Approximate values from a learned model for possibly hypothetical materials (not calculations)

ReMnF6 (space group R-3)
functional: ML-r²SCAN+U
shear modulus G: 19.1 GPa